| crystal | symmetry | system | functional | result |
|---|---|---|---|---|
| (131)-oriented Ba1 Pb4 Ra3 S8 Se4 surface | Cmcm, No. 63 | from the bulk band edges | ML-HSE06 | electron affinity 3.43 eV |
| CsMnScTe3 | Cmcm | - | ML-r2SCAN+rVV10 shifted to the HSE06 gap | onset of direct absorption at 10 per μm 2.33 eV |
| As2 Ba1 Be2 | I4/mcm, No. 140 | - | ML-r2SCAN and r2SCAN+rVV10 | reflectance below the gap 0.253 |
| Nb1 Ni3 Se4 | P-43m, No. 215 | - | ML-r2SCAN | electron polaron binding 11 meV |
| Cu5 Ga1 Pt6 | P2/m, No. 10 | - | ML-r2SCAN | plasmonic quality −ε1/ε2 at 633 nm 0.40 |
| Y2Sc6Zr | P6/mmm | - | ML-r2SCAN | volume 26.2 Å³ per atom |
| Ge2 H3 In3 Ru1 | P-62m, No. 189 | - | ML-r2SCAN | absorption of a small sphere in water (700 to 1350 nm) 4.09 μm²/μm³ |
| Ca3 Sc2 Sn6 | Cmce, No. 64 | - | ML-r2SCAN+rVV10 | daylight through a 10 nm film 21.6 % |
| Cd6 Sc3 Ta2 Ti1 | P-6, No. 174 | - | ML-r2SCAN | interband ε2 (3 eV) 12.0 |
| Mo5 Ta6 W1 | Immm, No. 71 | - | ML-r2SCAN | interband ε2 (1.5 eV) 18.8 |
| NaCl-type NaI(100) on tetragonal BiOI(001) | - | - | ML-r2SCAN+rVV10 | shortest distance across 3.64 Å |
| VNi4Rh | P21/m | - | ML-r2SCAN | spin polarisation of current 5 % |
| Bi2 Cl3 O1 | C2/m, No. 12 | - | ML-r2SCAN+rVV10 | hole density of states mass 4.6 m_e |
| V15CuC8 | Cm | - | ML-r2SCAN | interband ε2 (2 eV) 24.1 |
| Al2 Au1 Eu2 | C2/m, No. 12 | - | ML-r2SCAN | resistivity times mean free path along best axis 19.9 ×10⁻¹⁶ Ω m² |
| BiOF | Pc | - | ML-r2SCAN | Young's modulus 73 GPa |
| Ag1 Ge1 Hg1 Li1 S4 | Pc, No. 7 | - | ML-r2SCAN+rVV10 | widest phonon gap 48 cm-1 |
| Ag3 S8 Sc3 Zr1 | R-3m, No. 166 | - | ML-r2SCAN + spin-orbit coupling | conduction spin splitting 0.0 meV |
| Ag3 Ca1 Si1 | P4/nmm, No. 129 | - | ML-r2SCAN | elastic constant (C13) 65 GPa |
| HfNb2S9 | P21/m | - | ML-r2SCAN | reflectance (650 nm) 34.0 % |
| Ga1 Ge1 Y2 | P2<sub>1</sub>/m, No. 11 | - | ML-r2SCAN | net moment 0.037 μB per atom |
| film of t-HfO<sub>2</sub>(001) on tetragonal TlInSe<sub>2</sub>(100) | - | - | ML-r2SCAN+rVV10 with HSE06 band edges | conduction offset (film less substrate) 2.27 eV |
| Ga1 In2 Na1 | Pnma, No. 62 | - | ML-r2SCAN+rVV10 | Young's modulus 47.5 GPa |
| P213 RhSi(100) on I4/mcm KInTe2(211) | - | - | ML-r2SCAN+rVV10 | interface dipole 0.57 eV |